# Neural-network predictions for possibly hypothetical materials (not calculations)

When Zr2Ag14Au7S15 (#47) is calculated with ML-r²SCAN, the compression modulus is 56 GPa. When NiHfSb2O8 (#1) is calculated with ML-r²SCAN, the compression modulus is 187 GPa. We ran ML-r2SCAN+rVV10 on Ge2SeS3 (P-6m2) and found that its compression modulus is 29.8 GPa. When Cs2Sr2Te2Pd2Pt (#1) is calculated with ML-r2SCAN+rVV10, the compression modulus is 29.5 GPa. When CeZrV2Zn11 (#164) is calculated with ML-r²SCAN, the compression modulus is 98 GPa. When La10In3As3 (#189) is calculated with ML-GGA-PBEsol, the compression modulus is 50.2 GPa. We ran ML-r2SCAN+rVV10 on ZnIr2S5 (#12) and found that its compression modulus is 90 GPa. We ran ML-r²SCAN on Cd4Ga6Se13 (R-3) and found that its compression modulus is 31.8 GPa. We ran ML-r2SCAN+U on Cu4CoBr6F (Cm) and found that its compression modulus is 24.6 GPa. When Ca2GaRh4Sb3 (#115) is calculated with ML-r²SCAN, the compression modulus is 113 GPa. When Ti7V2TlSnC8 (#38) is calculated with ML-GGA-PBEsol, the compression modulus is 183 GPa. We ran ML-r2SCAN+rVV10 on CaPrInS4 (#62) and found that its compression modulus is 59 GPa. When CsScHf3N5 (#160) is calculated with ML-GGA-PBEsol, the compression modulus is 165 GPa. When Sc3Ta3Ti4Ni2 (#123) is calculated with ML-r²SCAN, the compression modulus is 111 GPa. We ran ML-r²SCAN on Nb6Si2O11 (#164) and found that its compression modulus is 205 GPa. We ran ML-r²SCAN on Zr4SiGe3Pt (#12) and found that its compression modulus is 144 GPa. We ran ML-r²SCAN on ordered CaYIn0.5Ga0.5Ir (#215) and found that its compression modulus is 82 GPa. We ran ML-r2SCAN+U+rVV10 on VZn3Fe11O21 (C2/c) and found that its compression modulus is 193 GPa. We ran ML-r2SCAN+U on CuHg3O4 (#115) and found that its compression modulus is 79 GPa. When Ti8Mn4Ga5Sn5 (#2) is calculated with ML-r²SCAN, the compression modulus is 91 GPa. We ran ML-r²SCAN on Ge2Pd3RhIn2 (#160) and found that its compression modulus is 134 GPa. When TiNi2Mo (#216) is calculated with ML-r2SCAN+rVV10, the compression modulus is 216 GPa. We ran ML-r²SCAN on PtZn7Ge8As12Sr4 (#1) and found that its compression modulus is 61 GPa. We ran ML-r²SCAN on LuHfB2 (#123) and found that its compression modulus is 143 GPa.